Estimates from a network trained on simulations for possibly hypothetical materials

At the ML-r²SCAN with HSE06 band edges level, magnesium substituting for gallium (Mg_Ga) in BiGaIr₂S₆ (space group P2₁/m, No. 11) (remark: further charges may be stable) shows a transition level above valence band (0/-1) of 0.05 eV.
According to ML-DD-RSH-CAM, cesium substituting for barium (Cs_Ba) in BaGeO₃ (space group R3m, No. 160) (remark: further charges may be stable) has a transition level above valence band (0/-1) of 1.58 eV.
At the ML-DD-RSH-CAM level, nitrogen substituting for tellurium (N_Te) in MgCd₂Cu₆Sn₃Te₆S₆ (space group Fmm2, No. 42) (remark: further charges may be stable) shows a transition level above valence band (0/-1) of 0.17 eV.
According to ML-r²SCAN with HSE06 band edges, a calcium self-interstitial (Caᵢ) in CaMgF₄ (space group P2/c, No. 13) (remark: further charges may be stable) has a transition level above valence band (0/-1) of 8.71 eV.
At the ML-r²SCAN+rVV10 with HSE06 band edges level, Ta on In's site in Ag2In2Te3S (space group C2) (remark: further charges may be stable) shows a transition level above valence band (0/-1) of 1.30 eV.
According to ML-HSE06, an oxygen self-interstitial (Oᵢ) in CaZnPo₂Te₂S₅O₅ (space group P1̄, No. 2) (remark: further charges may be stable) has a transition level above valence band (0/-1) of 1.20 eV.
According to ML-HSE06, a nitrogen self-interstitial (Nᵢ) in ScGaN₂ (space group Pmn2₁, No. 31) (remark: further charges may be stable) has a transition level above valence band (0/-1) of 1.75 eV.
At the ML-r²SCAN with HSE06 band edges level, titanium substituting for yttrium (Ti_Y) in Ba₂Y(CO₃)₂F₃ (space group Pbcn, No. 60) (remark: further charges may be stable) shows a transition level above valence band (0/-1) of 5.65 eV.
At the ML-r²SCAN+rVV10 with HSE06 band edges level, lithium substituting for zinc (Li_Zn) in CdZnSe₂ (space group P4̄m2, No. 115) (remark: further charges may be stable) shows a transition level above valence band (0/-1) of 0.06 eV.
According to ML-HSE06, yttrium substituting for sodium (Y_Na) in NaBiSiS₄ (space group P4/nnc, No. 126) (remark: further charges may be stable) has a transition level above valence band (0/-1) of 2.45 eV.
According to ML-r²SCAN+rVV10 with HSE06 band edges, zinc substituting for indium (Zn_In) in InSb (space group P6₃mc, No. 186) (remark: further charges may be stable) has a transition level above valence band (0/-1) of 0.02 eV.
At the ML-HSE06 level, lithium substituting for calcium (Li_Ca) in CaBe₂Sb₂ (space group P3̄m1, No. 164) (remark: further charges may be stable) shows a transition level above valence band (0/-1) of 0.00 eV.
According to ML-HSE06, lithium substituting for carbon (Li_C) in Si₂CO₂ (space group P3, No. 143) (remark: further charges may be stable) has a transition level above valence band (0/-1) of 2.81 eV.
According to ML-r²SCAN with HSE06 band edges, silicon substituting for oxygen (Si_O) in CuBO₂ (space group I4̄2d, No. 122) (remark: further charges may be stable) has a transition level above valence band (0/-1) of 1.86 eV.
At the ML-DD-RSH-CAM level, lithium substituting for zinc (Li_Zn) in Cd₇ZnTe₈ (space group F4̄3m, No. 216) (remark: further charges may be stable) shows a transition level above valence band (0/-1) of 0.05 eV.
According to ML-r²SCAN with HSE06 band edges, phosphorus substituting for selenium (P_Se) in Zn₄SeS₃ (space group R3m, No. 160) (remark: further charges may be stable) has a transition level above valence band (0/-1) of 0.56 eV.
According to ML-r²SCAN+rVV10 with HSE06 band edges, bromine substituting for sulfur (Br_S) in GeS₂ (space group P2₁/c, No. 14) (remark: further charges may be stable) has a transition level above valence band (0/-1) of 2.23 eV.
According to ML-r²SCAN+rVV10 with HSE06 band edges, lithium substituting for magnesium (Li_Mg) in Mg₉In₁₄GeS₃₂ (space group Cmm2, No. 35) (remark: further charges may be stable) has a transition level above valence band (0/-1) of 0.60 eV.
At the ML-HSE06 level, a selenium vacancy defect (Vac_Se) in Sr₃Ga₂Se₆ (space group C2/c, No. 15) (remark: further charges may be stable) shows a transition level above valence band (0/-1) of 2.46 eV.
At the ML-r²SCAN with HSE06 band edges level, a silicon vacancy defect (Vac_Si) in SiC (space group P3̄m1, No. 164) (remark: further charges may be stable) shows a transition level above valence band (0/-1) of 1.47 eV.
At the ML-DD-RSH-CAM level, silver substituting for indium (Ag_In) in InPO₄ (space group Cmcm, No. 63) (remark: further charges may be stable) shows a transition level above valence band (0/-1) of 2.61 eV.
According to ML-r²SCAN with HSE06 band edges, nitrogen on the indium site (N_In) in Ga₇InN₈ (space group Cm, No. 8) (remark: further charges may be stable) has a transition level above valence band (0/-1) of 2.19 eV.
According to ML-HSE06, a gadolinium vacancy defect (Vac_Gd) in double perovskite Sr₂GdSbO₆ (remark: further charges may be stable) has a transition level above valence band (0/-1) of 1.27 eV.
At the ML-r²SCAN with HSE06 band edges level, As on Be's site in RuBe3 (space group P21/c) (remark: further charges may be stable) shows a transition level above valence band (0/-1) of 0.85 eV.